Approximate values: calculated results with some random noise added.

Turning to Cl diffusing interstitially in θ-alumina (+1 charge state), the approximate r2SCAN upper bound on the 3D migration barrier amounts to about 2.75 eV.
For Br migration by the interstitial mechanism in BeO (P63mc, wurtzite, charge +1), we find the approximate r2SCAN upper bound on the 3D migration barrier to be 2.23 eV.
In approximate r2SCAN, the upper bound on the 3D migration barrier associated with Na diffusing interstitially in tetragonal tin monoxide (+1 charge state) is 1.65 eV.
The short answer is that the approximate r2SCAN upper bound on the 3D migration barrier for Ni diffusing interstitially in zircon-type ZrSiO4 (+2 charge state, unpaired electrons: 2) is 2.52 eV.
